orthorhombic TaNO5 (Pnma) | ML-DD-r2SCANH with spin-orbit coupling | smallest vertical gap relative to the band gap Eg, both from DD-r2SCANH 0.005 eV
orthorhombic Fe4Cd2ThCe2O14 (Cmcm) | ML-DD-r2SCANH with spin-orbit coupling | smallest vertical gap relative to the band gap Eg, both from DD-r2SCANH 0.022 eV
rhombohedral K6H4Pb2AuCl7 (R-3) | ML-DD-r2SCANH with spin-orbit coupling | smallest vertical gap relative to the band gap Eg, both from DD-r2SCANH 0.021 eV
tetragonal Ga2NP (P-4m2) | ML-DD-r2SCANH with spin-orbit coupling | smallest vertical gap relative to the band gap Eg, both from DD-r2SCANH 0.012 eV
InGeSe3 (P-31m) | ML-DD-r2SCANH with spin-orbit coupling | smallest vertical gap relative to the band gap Eg, both from DD-r2SCANH 0.371 eV
Ba2La6Pt3O14 (Cmce) | ML-DD-r2SCANH | smallest vertical gap relative to the band gap Eg, both from DD-r2SCANH 0.015 eV
cubic CdLi2F4 (Fd-3m) | ML-DD-r2SCANH with spin-orbit coupling | smallest vertical gap relative to the band gap Eg, both from DD-r2SCANH 0.005 eV
trigonal Ba2YNaTe4 (P-3m1) | ML-DD-r2SCANH with spin-orbit coupling | smallest vertical gap relative to the band gap Eg, both from DD-r2SCANH 0.664 eV